Rough figures, taken from calculations and perturbed at random

1. HfO2, Ti on interstitial sites in charge state +4, monoclinic: approximate r2SCAN long-range migration barrier (along [1 0 1]) 2.27 eV
2. monoclinic ZrO2, Al on Zr's site next to La on Zr's site: approximate HSE06 (remark: the host may rearrange around Al_Zr–La_Zr(0)) neutral-state association energy 2.23 eV